Rough figures, taken from calculations and perturbed at random

Task: estimate the approximate HSE result for Al on Si's site next to B on Si's site in Si2N2O (space group Cmc21).
Answer: (-/2-) thermodynamic transition level above the valence band edge 2.3 eV

Task: estimate the approximate HSE result for the Al-S pair (AlZn–SO) in wurtzite zinc oxide (space group P6_3mc, no. 186).
Answer: pairing energy for (Al_{Zn}–S_{O})^• formed from Al_{Zn}^• + S_{O}^× (positive = bound) -0.48 eV

Q: What does approximate r²SCAN give for vacancy-assisted diffusion of substitutional O on C sites in titanium carbide (space group Fm-3m, no. 225) (rock-salt)?
A: The 3D migration barrier is 3.33 eV.

Task: estimate the approximate HSE result for Sr on Hf's site next to W on Hf's site in HfZrO4 (space group Pc) (an ordered alloy).
Answer: pairing energy for neutral pair from neutral constituents (positive = bound) 5.18 eV